ML estimates for real and hypothetical materials (not simulated directly)

Q: What does ML-r2SCAN give for TiZn3Co2 (Cm)?
A: The shear modulus G is 54 GPa.

Q: What does ML-r2SCAN+U give for K2MnSi3O8 (P1, #1)?
A: The shear modulus G is 25.6 GPa.

Task: estimate the ML-r2SCAN+rVV10 result for HgIn2S3Cl2 (C2, #5).
Answer: shear modulus G 11.5 GPa

Q: What does ML-PBEsol give for Ti5ZnGaC3 (R3m, #160)?
A: The shear modulus G is 106 GPa.

Task: estimate the ML-r2SCAN result for Zn6O5F2 (I-4m2, #119).
Answer: shear modulus G 25.0 GPa

Task: estimate the ML-r2SCAN+rVV10 result for K2TlNpTe4 (P2/m, #10).
Answer: shear modulus G 12.1 GPa

Task: estimate the ML-r2SCAN result for SrLa2Sb2WO12 (I41/a, #88).
Answer: shear modulus G 44.9 GPa

Task: estimate the ML-r2SCAN+rVV10 result for Ho2MgSi2 (P4/mbm).
Answer: shear modulus G 71 GPa

Task: estimate the ML-r2SCAN result for La8Ti9P3S3N8 (F222, #22).
Answer: shear modulus G 71 GPa

Q: What does ML-r2SCAN give for YSc7Tl4O24 (P42/mnm, #136)?
A: The shear modulus G is 64 GPa.

Task: estimate the ML-r2SCAN result for Ca2Ag3SnBiPt7 (Fmm2, #42).
Answer: shear modulus G 40.7 GPa

Task: estimate the ML-r2SCAN result for LaNi2As2 (P4/nmm, #129).
Answer: shear modulus G 59 GPa